Estimated by a model fitted to DFT

| Crystal | Symmetry | System | Functional | Remark | Result |
|---|---|---|---|---|---|
| α-quartz SiO2 | - | Cd_Si-Hf_Si associate | ML-HSE06 hybrid DFT | - | E_b (Cd_Si⁻ + Hf_Si⁰ -> (Cd_Si-Hf_Si)⁻, energy released on pairing) 0.34 eV |
| bixbyite In2O3 | #206 | Br_O-K_i associate | ML-estimated HSE06 hybrid DFT | shallow levels aren't counted | (4+/2+) CTL above the VBM 0.06 eV |
| HfO2 | Pca21 | Mo on Hf's site next to Ti on Hf's site | surrogate HSE06 hybrid DFT | - | E_b (Fermi level at the host's own trapped hole's level, energy released on pairing) -0.07 eV |
| ordered Hf0.5Zr0.5O2 | #7 | Be_Hf-Si_Hf associate, chemically ordered alloy | surrogate HSE06 hybrid DFT | shallow levels aren't counted | (0/2-) CTL above the VBM 1.53 eV |
| beta-Si3N4 | - | Be_Si-Nb_Si associate | surrogate HSE06 hybrid DFT | - | E_b (E_F at the VBM, energy released on pairing) 0.56 eV |
| wurtzite ZnO | #186 | As_O-Co_i associate | surrogate HSE06 hybrid DFT | shallow levels aren't counted | (3+/2+) CTL below the CBM 2.41 eV |
| monoclinic Ga2O3 | - | Li_Ga-Mo_Ga associate | ML-predicted HSE06 hybrid DFT | - | E_b (Li_Ga⁻ + Mo_Ga³⁺ -> (Li_Ga-Mo_Ga)²⁺, energy released on pairing) 1.66 eV |
| rhombohedral LaAlO3 | - | diffusion of interstitial silicon, charge state 0 | ML-predicted r2SCAN meta-GGA | - | migration barrier 1.35 eV |
| rutile GeO2 | #136 | Ge_O-Ge_i associate | surrogate HSE06 hybrid DFT | - | E_b (neutral pair from neutral constituents, energy released on pairing) 5.04 eV |
| anatase TiO2 | #141 | Mn_Ti-Cu_i associate | ML-HSE06 hybrid DFT | - | E_b (neutral pair from neutral constituents, energy released on pairing) 1.68 eV |
| diamond cubic Si | #227 | Co_i-N_i associate | ML-estimated HSE06 hybrid DFT | - | E_b (Co_i⁺ + N_i⁻ -> (Co_i-N_i)⁰, energy released on pairing) 1.56 eV |
| ZB GaAs | - | Al_Ga-C_Ga associate | ML-HSE06 hybrid DFT | shallow levels aren't counted | (+/-) CTL above the VBM 1.24 eV |